CaZnF4(112) covered by HfH2(112)
functional: ML-r2SCAN+rVV10 with HSE06 band edges
remark: this method failed a lab check
n-type Schottky barrier height: 1.13 eV